According to ML-r2SCAN+rVV10, CdBaF4 (C2/c, No. 15) has a widest phonon gap of 4 cm-1.
At the ML-r²SCAN level, AlZnAg4Ti2 (P4/mmm, No. 123) shows an interband ε2 (1.5 eV) of 18.0.
At the ML-r2SCAN+rVV10 level, Bi8Sc4SrBa7 (Pnma, No. 62) shows a sunlight absorbed by an opaque piece of 65.1 %.
At the ML-r²SCAN level, CaY4Al5 (P4/mmm) shows a highest plasma frequency of 3.77 eV.
At the ML-r2SCAN+U level, Mn4ZnO8 (C2/m, No. 12) shows a vibrational free energy (200 K) of 65.3 meV/atom.
At the ML-r²SCAN level, ZrRa2GeO6 (Fm-3m, No. 225) shows an elastic constant (C11) of 277 GPa.
According to ML-r²SCAN, EuSi2 (Imma, No. 74) has a density of 5.62 g/cm³.
At the ML-r²SCAN level, GaZn7Ba2 (P-4m2, No. 115) shows an elastic constant (C44) of 26.2 GPa.
At the ML-r2SCAN+rVV10 shifted to the HSE06 gap level, Ge10H8AgN3O2 (P2/c, No. 13) shows an efficiency of an ideal solar cell 0.5 μm thick by direct absorption of 12.2 %.
According to ML-r²SCAN, B15LuBi16O48 (R3) has a net magnetic moment of 0.000 μB per atom.
According to ML-r2SCAN+rVV10, I4/mmm MoSi2(001) on Pna21 ZnCl2(110) has a shortest distance across of 2.22 Å.
According to ML-r²SCAN, Au10LaY (Pmmm, No. 47) has a lowest plasma frequency of 4.01 eV.